Surrogate-model predictions

When a H interstitial paired with a N interstitial in 2H-WSe₂ (P6₃/mmc) is calculated with ML-predicted DFT-HSE06, the binding energy (positive if they attract) (H_i(+1) + N_i(-1) → H_i–N_i(0)) is 1.85 eV.
When diffusion of interstitial La in ZrSiO₄ (I4₁/amd) (zircon-type, q = +3) is calculated with surrogate DFT-HSE06, the migration barrier is 1.44 eV.
We ran ML-predicted DFT-HSE06 on B on In's site next to Si on In's site in zinc-blende InP (F-43m) and found that its binding energy (positive if they attract) (between neutral defects) is -0.09 eV.
When diffusion of interstitial Pt in GeO₂ (P4₂/mnm) (rutile, q = +2) is calculated with surrogate DFT-r2SCAN, the migration barrier is 1.13 eV.
We ran ML-DFT-HSE06 on Hf on Si's site next to K on Si's site in Si2N2O (Cmc21) (remark: shallow levels aren't counted) and found that its transition level above valence band (0/-1) is 1.46 eV.
When Mg-site Li paired with a K interstitial in MgO is calculated with ML-estimated DFT-HSE06, the binding energy (positive if they attract) (Li_Mg(0) + K_i(+1) → Li_Mg–K_i(+1)) is 0.58 eV.
We ran surrogate DFT-HSE06 on B on Al's site next to interstitial Cr in rhombohedral LaAlO3 (R-3c) (remark: shallow levels aren't counted) and found that its transition level above valence band (+1/0) is 4.06 eV.
When Ca-site Al paired with Ca-site Na in CaF₂ (Fm3̄m) is calculated with ML-estimated DFT-HSE06 (remark: shallow levels aren't counted), the transition level above valence band (+1/0) is 0.99 eV.